ML-r2SCAN meta-GGA predicts that Co2Pd3Zn4 (R3) has a visible transmittance T_vis at a film thickness of 10 nm of 26 %.